Predictions of a model fitted to DFT for materials that may not exist

| Crystal | Space group | System | Method | Remark | Acceptor level (0/-1) above Ev [eV] |
|---|---|---|---|---|---|
| ZnIn2TeSe3 | P1, triclinic | Fe dopant on a Zn site (FeZn) | ML-r2SCAN+rVV10 with HSE06 band edges | further charges may be stable | 1.79 |
| thortveitite-type In2Si2O7 | - | Mg dopant on an In site (MgIn) | ML-r2SCAN with HSE06 band edges | further charges may be stable | 1.64 |
| Dy2O3 | C2/m | Zr on Dy's site | ML-DD-RSH-CAM | further charges may be stable; 4f levels left out | 6.31 |
| MgSn2Sb2 | P1, triclinic | Sb-on-Mg antisite defect (SbMg) | ML-DD-RSH-CAM | further charges may be stable | 0.42 |